# Predictions of a model fitted to DFT for known or invented materials

crystal & theory & remark & work of separation [J/m²] \\
\hline
P21/c XeF4(11-1) on F-43m AlSb(110) & ML-r2SCAN+rVV10 & this method failed a lab check & 3.87 \\
Cu2ZnGeS4(001)/RuGa2(010) interface, lattice match 2 & ML-r2SCAN+rVV10 & this method failed a lab check & 1.25 \\
SrIn2P2(0001)/rock-salt NbN(100) interface & ML-r2SCAN+rVV10 & this method failed a lab check & 1.47 \\
Nb3Se4(10-10)/Mo3Ga(100) interface, lattice match 2 & ML-r2SCAN+rVV10 & this method failed a lab check & 2.27 \\
Mo(110)/monoclinic BiVO4(010) interface, lattice match 2 & ML-r2SCAN+rVV10 & this method failed a lab check & 2.29 \\
SrHCl(001)/TaN(10-10) (P-6m2) interface & ML-r2SCAN+rVV10 & this method failed a lab check & 0.34 \\
KCl(100)/Na2Te(110) interface & ML-r2SCAN+rVV10 & this method failed a lab check & 0.28 \\
Fd-3m TiW(100) [bcc (100)] on C2/m Nb2Se(001) & ML-r2SCAN+rVV10 & this method failed a lab check & 2.51 \\
MgTiO3(10-14)/CaS(100) interface & ML-r2SCAN+rVV10 & this method failed a lab check & 0.68 \\
RbI(100)/IrO2(110) interface & ML-r2SCAN+rVV10 & this method failed a lab check & 0.86 \\
P63/mmc LiNbO2(0001) on R-3 ZnSnF6(01-12), fit 2 & ML-r2SCAN+rVV10 & this method failed a lab check & 1.04 \\
ScSb(100)/Na2Se(111) interface & ML-r2SCAN+rVV10 & this method failed a lab check & 0.36 \\
P6/mmm HfB2(10-11) on P-4m2 CdZnTe2(112) [zincblende (110)] & ML-r2SCAN+rVV10 & this method failed a lab check & 1.24 \\
BiInO3(110)/CaS(100) interface & ML-r2SCAN+rVV10 & this method failed a lab check & 0.71 \\
Pnma YF3(010) on P21/m HfS3(001) & ML-r2SCAN+rVV10 & this method failed a lab check & 0.28 \\
hexagonal NbN(10-10)/Si(111) interface, lattice match 4 & ML-r2SCAN+rVV10 & this method failed a lab check & 2.12 \\